Estimates from a network trained on simulations for real and hypothetical materials (not calculations):

ML-r2SCAN+U predicts that C$_{18}$H$_{20}$N$_{2}$O$_{6}$S$_{2}$ in C2 (300 K) has a median lifetime (heat carriers) of 3.8 ps.
ML-r²SCAN predicts that Sc$_{3}$AlBiPO$_{10}$ in P2$_{1}$/c (300 K) has a median lifetime (heat carriers) of 7 ps.
ML-r²SCAN gives β-HgB$_{4}$O$_{7}$ (300 K) a median lifetime (heat carriers) of 2.3 ps.
ML-r²SCAN predicts that BeZnSi2Sb4 in I-4 (at 300 K) has a median lifetime (heat carriers) of 187 ps.
ML-r²SCAN gives Mg2ZnTeO6 in Pna21 (at 300 K) a median lifetime (heat carriers) of 11 ps.
ML-r²SCAN predicts that CaUO$_{4}$ in C2 (300 K) has a median lifetime (heat carriers) of 6 ps.
ML-r2SCAN+rVV10 gives Lu$_{2}$BeSe$_{4}$ in Fd-3m (300 K) a median lifetime (heat carriers) of 43 ps.
ML-r²SCAN predicts that AsSi$_{2}$S$_{6}$ in Fdd2 (300 K) has a median lifetime (heat carriers) of 8 ps.